Surrogate-model predictions

Calculations on a ZrB2(10-11)/LaRh2(110) stack with surrogate r2SCAN+rVV10 yield a work of separation of 3.65 J/m². With surrogate r2SCAN+rVV10, we obtain for a LaCd(100)/HfMo2(100) stack a work of separation of 3.56 J/m². With surrogate r2SCAN+rVV10, we obtain for a WTe2(001)/NbSi2(10-10) stack a work of separation of 1.28 J/m². Calculations on a Ru(0001)/SrCl2(110) stack with surrogate r2SCAN+rVV10 (remark: this method failed a lab check: work of separation) yield a work of separation of 0.62 J/m².